Estimated by a model fitted to DFT

CsGeI3 (11-20) [R3m]/Ba3SiO5 (112) [I4/mcm] interface
functional: ML-predicted r²SCAN+rVV10
work of separation: 0.3 J/m²

BaSi2O5 (100) [Pnma]/NaCl (100) [Fm-3m] interface
functional: ML-predicted r²SCAN+rVV10
work of separation: 0.27 J/m²

NbRh3 (111) [Pm-3m]/Co2MnGa (100) [Fm-3m] interface
functional: ML-predicted r²SCAN+rVV10
work of separation: 4.98 J/m²

F-43m GaSb(100) on P42/mnm TiO2(100)
functional: ML-predicted r²SCAN+rVV10
work of separation: 0.44 J/m²

Ir (111) [Fm-3m]/Li (110) [Im-3m] interface
functional: ML-predicted r²SCAN+rVV10
work of separation: 3.21 J/m²

CoPt (100) [P4/mmm]/GaN (11-20) [P63mc] interface
functional: ML-predicted r²SCAN+rVV10
remark: this method failed a lab check: work of separation
work of separation: 2.38 J/m²

Cu2S (101) [P43212]/InGaP2 (100) [P-4m2] [zincblende (110)] interface
functional: ML-predicted r²SCAN+rVV10
work of separation: 0.8 J/m²

Fd-3m NdPt2(100) on Pm-3n Nb3Sn(111)
functional: ML-predicted r²SCAN+rVV10
work of separation: 3.61 J/m²

Pm-3m YbIn(111) on Fd-3m C(110)
functional: ML-predicted r²SCAN+rVV10
remark: this method failed a lab check: work of separation
work of separation: 2.75 J/m²

Os(0001) on NbB(111) (CrB structure)
functional: ML-predicted r²SCAN+rVV10
remark: this method has passed no lab check, and failed one on pairs that react
work of separation: 5.34 J/m²

ZrN (100) [Fm-3m]/Hf5Ge3 (10-10) [P63/mcm] interface
functional: ML-predicted r²SCAN+rVV10
work of separation: 3.08 J/m²

Pd(001) on LiYF4(112) (scheelite structure)
functional: ML-predicted r²SCAN+rVV10
remark: this method failed a lab check: a work of adhesion's change between two substrates
work of separation: 0.54 J/m²

LiPd (10-11) [P-6m2]/GeTe (111) [Fm-3m] interface
functional: ML-predicted r²SCAN+rVV10
remark: this method failed a lab check: work of separation
work of separation: 1.75 J/m²

CoSi (110) [P213]/VIr3 (110) [Pm-3m] interface
functional: ML-predicted r²SCAN+rVV10
work of separation: 4.67 J/m²

TmAu (110) [Pm-3m]/Ta2Ni (110) [I4/mcm] interface
functional: ML-predicted r²SCAN+rVV10
work of separation: 3.49 J/m²

Fm-3m Cu(111) on Fm-3m AcH2(111)
functional: ML-predicted r²SCAN+rVV10
work of separation: 2.01 J/m²